Approximate values from a learned model:

| Formula | Symmetry | Theory | Formation enthalpy [eV atom⁻¹] |
|---|---|---|---|
| monoclinic VSr16P7O24N8 | Cm | ML-r2SCANh | -2.66 |